compound	space group	system	theory	remark	defect formation energy at mid-gap [eV]
zircon-type hafnium silicate	-	substitutional technetium impurity at the hafnium site, at the allowed chemical potentials that minimize its formation energy	ML-r2SCAN with HSE06 band edges	further charges may be stable	1.56
As3 Ge3 Rb1	Pnma	substitutional tellurium impurity at the arsenic site, at the allowed chemical potentials that minimize its formation energy	ML-r2SCAN+rVV10 with HSE06 band edges	further charges may be stable	1.09